Estimates, from a fitted model

compound | ML-estimated bandgap [eV]
ZnRbNdSe3 2.48
PtBr4 1.27
CsEuSe2 (P63/mmc) 1.56
Nd1.3Sm0.7S3 2.31
Cs10Fe3Br16 3.06
Ba0.9Na2Cd0.1SnS4 3.06
Sc1.62Fe0.38TiO5 2.55
Cd2.5Ca0.5Se3O10 4.54
IrAl2S4 2.00
hexagonal Sc0.52Al0.48N (P6_3mc) 3.94
ZrAgRbS3 1.82
CeFO 3.10
BaHg2O2.8Se0.2 2.17
I3Rb2Re3Se4 1.56
ZrBa4As4 0.89
Fe3H2O4 1.85
AlZn2NaO4 4.27
Ta4Sr3Cs2O14 3.79
ScCoO3 1.72
CrAgP2O7 2.86
Gd2Cl4O13 6.56
GaSnNaS4 2.78
Cu3Bi6S10I0.9O0.1 0.72
Ba0.8Sr0.2I2 4.99
monoclinic AgTa2Cs3Se12 (P2_1/c) 1.41
Tm2Ge2O5 2.98
GeNa4Se4 2.47
OsSi0.28Ge0.72 0.51
Gd2S3O12 6.69
KGe2H3O6 5.15
MoMnF6 2.60
Mg2KIn4YbS10 2.25